amorphous Ge20Se57S23 by ML-r²SCAN+rVV10 (remark: a learned potential made the glass) => Young's modulus 12.0 GPa
amorphous B63H37 at 1.820 g/cm³ by ML-r²SCAN+rVV10 (remark: a learned potential made the glass) => Young's modulus 163 GPa
amorphous Si0.74Al0.26O0.78N0.72 by ML-r²SCAN+rVV10 (remark: a learned potential made the glass) => Young's modulus 169 GPa
amorphous Te41Ga35Ge24 by ML-r²SCAN+rVV10 (remark: a learned potential made the glass) => Young's modulus 43.7 GPa
amorphous Co78Zr22 by ML-r²SCAN (remark: a learned potential made the glass; the modulus is about 15% above a fully relaxed glass's) => Young's modulus 133 GPa
amorphous Sr70Cr30 oxide by ML-r²SCAN+rVV10 (remark: a learned potential made the glass) => Young's modulus 49.8 GPa
amorphous Si27C40N33 at 2.346 g/cm³ by ML-r²SCAN+rVV10 (remark: a learned potential made the glass) => Young's modulus 180 GPa
amorphous Nb2O5-Y2O3-SrO (molar ratio 61.8:20:18.2) by ML-r²SCAN+rVV10 (remark: a learned potential made the glass) => Young's modulus 78 GPa